Sc5Ga3Al (P63/mcm)
functional: ML-DFT (r2SCAN)
intraband plasma frequency: 2.14 eV

Mg6Cu5Ag (Cmmm, No. 65)
functional: ML-DFT (r2SCAN)
intraband plasma frequency: 7.84 eV

Al6V5Re3NiGe18 (C222, No. 21)
functional: ML-DFT (r2SCAN)
intraband plasma frequency: 1.54 eV

Ag2MgGaS4 (I-4, No. 82)
functional: ML-DFT (r2SCAN)
intraband plasma frequency: 1.65 eV

Zn10Co5Ir5Au4 (C2/m, No. 12)
functional: ML-DFT (r2SCAN)
intraband plasma frequency: 3.75 eV

Ba6ZnAu2Bi (R3, No. 146)
functional: ML-DFT (r2SCAN)
intraband plasma frequency: 1.39 eV

YV3Pd5Pt3 (Pca21, No. 29)
functional: ML-DFT (r2SCAN)
intraband plasma frequency: 2.24 eV

Ba2CuGa (Cmcm, No. 63)
functional: ML-DFT (r2SCAN)
intraband plasma frequency: 2.25 eV